Estimates, from a fitted model

For each compound: ML-estimated melting point [K]; ML-estimated volume per atom [Å³/atom]; ML-estimated enthalpy of formation from the elements [eV/atom]; ML-estimated bulk modulus B [GPa]; ML-estimated Debye temperature Θ_D [K]
Ho2Te2O: 1841, 24.9, -2.40, 59, 206
CsDyH2SeC2O9: 890, 13.86, -1.84, 33.4, 263
CeCsO2: 1924, 21.0, -2.98, 63, 262
Cl6K3La: 939, 32.2, -2.43, 17.4, 195
Re0.91Fe0.09: 2855, 14.41, -0.04, 368, 393
YRb3Br6: 1008, 39.3, -2.13, 12.8, 131
TlSnCl3 (thallium tin trichloride): 499, 29.5, -1.13, 19.6, 140
K2SeI6: 658, 39.9, -0.69, 14.0, 113
NaH4Cl5: 278, 19.95, -0.99, 10.3, 210
Mn4Ni (Im-3m): 1420, 13.01, -0.10, 100, 409
Cs3EuBr6: 927, 43.3, -2.08, 12.3, 106
BaSO3: 1314, 16.12, -2.48, 52, 295
Sn2CdS4: 1010, 23.2, -0.56, 43.7, 215
PdSb3: 875, 24.7, -0.28, 83, 210
AsBr3F6: 302, 20.2, -1.35, 10.6, 149
Tm26Ge8Al9: 1680, 24.1, -0.70, 74, 281
AlSc2: 1654, 21.2, -0.45, 75, 420
InAgP2O6: 1217, 13.25, -2.06, 74, 360
OsSi2 (osmium disilicide): 1932, 13.99, -0.39, 222, 492
ScBr3 (scandium bromide): 1009, 30.5, -1.99, 15.5, 165
In19Ir4Se5: 1002, 23.5, -0.35, 65, 196
Er4H4Rh: 1335, 15.31, -0.69, 75, 259
Bi8Se3: 778, 31.7, -0.16, 44.4, 149
VBr3O: 392, 26.8, -1.22, 10.9, 139
SrKI3: 807, 42.9, -1.85, 14.5, 125
GaHBr4: 344, 29.8, -0.85, 8.9, 126
TiSn (Cmcm): 1544, 20.2, -0.43, 99, 323
RbMgI3 (rubidium magnesium iodide): 740, 38.7, -1.48, 14.6, 125
Rh2CoBi: 1323, 15.29, -0.08, 170, 243
Tl2GeAs2Se6: 643, 27.4, -0.27, 22.9, 150
Br10Nd3Rb: 920, 31.5, -2.24, 23.2, 156
Pb2KI5: 706, 39.9, -0.85, 12.9, 105